Estimates from a network trained on simulations for possibly hypothetical materials (not simulated directly)

Formula; Functional; Remark; Formation energy [eV/atom]
a-Al₀.₄₆Hf₀.₄₁Zr₀.₀₈Si₀.₀₅O₁.₃₇₇N₀.₂₆₂; ML-r2SCAN+rVV10; a learned potential made the glass; -3.1
amorphous 54.1Bi₂O₃-26.1La₂O₃-19.8SrO (mol%); ML-r2SCAN+rVV10; a learned potential made the glass; -2.1